A fitted model's guesses (not calculations)

We ran ML-r²SCAN on ZnPdF6 (P-31c) (at 300 K) and found that its lattice thermal conductivity κ$_{pure}$ of isotopically pure material is 5.7 W/m·K. We ran ML-r²SCAN on Ag$_{2}$Au$_{23}$BeSb$_{2}$ (Immm, No. 71) and found that its predicted band gap is 0.00 eV. When CaO$_{5}$Si$_{2}$ (Pnma, No. 62) is calculated with ML-r2SCAN+rVV10, the static relative permittivity is 6.37. When InMn$_{2}$Pt$_{2}$Ru$_{11}$ (Pbam, No. 55) is calculated with ML-r²SCAN, the bulk modulus K is 249 GPa. We ran ML-r2SCAN+rVV10 with HSE06 band edges on cubic Mg$_{2}$Ge (110) on a tetragonal Ba$_{4}$Sb$_{2}$O (001) substrate and found that its valence band step from Ba$_{4}$Sb$_{2}$O to Mg$_{2}$Ge is 0.56 eV. When amorphous Ta–Ga–Ti–O (16.2 at.% Ta, 14.9 at.% Ga, 2 at.% Ti and 66.9 at.% O) is calculated with ML-HSE06 (remark: a learned potential made the glass), the predicted band gap (tail states included) is 4.60 eV. When CaO$_{2}$ (P1, No. 1) is calculated with ML-r2SCAN, quasi-harmonic to first order, the α$_{V}$/3 at 300 K (r2SCAN) is 13.3 ppm/°C. We ran ML-r2SCAN and r2SCAN+rVV10 on CsGa$_{2}$InTe$_{4}$ (C2, No. 5) and found that its static relative permittivity is 13.1. When single-layer GeSe on an Os (10$\bar{1}$0) electrode is calculated with ML-r2SCAN+rVV10 with HSE06 band edges (remark: this method failed a lab check), the Φ$_{Bn}$ is 0.76 eV. We ran ML-r2SCAN+rVV10 on Li4Sb3AsSe8 (I-42m) and found that its enthalpy of formation is -0.63 eV atom⁻¹. When interstitial H in MgAl6O10 (Cm) is calculated with an ML model of the study of a defect (r2SCAN, against HSE06's band edges) (remark: further charges may be stable), the ΔH$_{f}$ of the defect at E$_{F}$ = E$_{VBM}$ + E$_{g}$/2 in its most favorable growth limit is 1.08 eV. We ran ML-r²SCAN on Ca$_{5}$CuGdO$_{12}$Sr$_{5}$ (P2$_{1}$/m, No. 11) and found that its enthalpy of formation is -2.95 eV atom⁻¹. We ran ML-r2SCAN+rVV10 on Au$_{5}$Cl$_{25}$La$_{4}$U$_{6}$ (P1, No. 1) and found that its hole effective mass m$_{p}$* is 16.2 m_e. We ran ML-r2SCAN with HSE06 band edges on ScAs on top of AlAs (001) (remark: this method failed a lab check) and found that its Φ$_{Bn}$ is 1.01 eV. We ran ML-HSE06 on Cl on O's site in La2(SeO3)3 (Pnma) (remark: further charges may be stable) and found that its (1+/0) CTL above the VBM is 2.09 eV. When Co$_{2}$Ni$_{4}$PdPt$_{2}$Y$_{3}$ (Immm, No. 71) is calculated with ML-r²SCAN, the Drude plasma frequency is 2.78 eV. We ran ML-r2SCAN+rVV10 with HSE06 band edges on cubic NdN (100) on a cubic Si (110) substrate, lattice match 4 (remark: 4f levels left out) and found that its valence band step from Si to NdN is -0.30 eV. We ran ML-r²SCAN on the (0001) surface of CaZn4O5 (P3m1) and found that its valence band maximum below the vacuum level is 4.30 eV. When Ba$_{3}$N$_{3}$Os (P6$_{3}$/m, No. 176) is calculated with ML-r2SCAN+rVV10, the enthalpy of formation is -0.74 eV atom⁻¹. We ran ML-r2SCAN+rVV10 with HSE06 band edges on cubic ScAs (100)/cubic PbSe (111) (remark: this method failed a lab check) and found that its Φ$_{Bn}$ is 0.25 eV. When Rh(001) on Ta3N5(110) (pseudobrookite structure) is calculated with ML-r2SCAN+rVV10 (remark: this method failed a lab check), the ideal work of separation (W$_{sep}$) is 2.57 J/m2. We ran ML-r2SCAN+U on Cu$_{5}$Na$_{3}$O$_{4}$(100) surface (C2/m, No. 12) and found that its valence band maximum below the vacuum level is 3.77 eV. When Hf$_{3}$InN (Cmcm, No. 63) is calculated with ML-PBEsol, the predicted band gap is 0.00 eV. We ran ML-r2SCAN+rVV10 with HSE06 band edges on Im-3m W(110) on Fm-3m SrO(100) (remark: this method failed a lab check) and found that its Φ$_{Bn}$ is 1.23 eV. We ran ML-r2SCAN, quasi-harmonic to first order on B$_{3}$Ir (Pm$\bar{3}$n, No. 223) and found that its α$_{V}$/3 at 300 K (r2SCAN) is 4.3 ppm/°C. When Al$_{2}$GaPt(311) surface (Fm$\bar{3}$m, No. 225) is calculated with ML-r²SCAN, the surface energy is 0.78 J/m2. When Cs3K2Ge12As12P (P21/c) is calculated with ML-r2SCAN+rVV10, the bulk modulus K is 21.8 GPa. When GeO$_{6}$SbSc (P312, No. 149) is calculated with ML-r²SCAN, the G is 101 GPa. When Ga$_{2}$NS$_{2}$Si (P3m1, No. 156) is calculated with ML-r²SCAN, the enthalpy of formation is -0.67 eV atom⁻¹. When Al$_{7}$As$_{8}$Mg$_{8}$S$_{8}$Tl (R3m, No. 160) is calculated with ML-r2SCANh, the predicted band gap is 1.99 eV. When BaCs$_{4}$Pd$_{3}$S$_{3}$ (Pmm2, No. 25) is calculated with ML-r²SCAN, the hole effective mass m$_{p}$* is 1.15 m_e. We ran ML-r2SCAN+rVV10 on amorphous Ge–Ba–O (30.1 at.% Ge, 4.9 at.% Ba and 65 at.% O) (remark: a learned potential made the glass) and found that its mass density ρ$_{m}$ is 4.25 g/cm^3.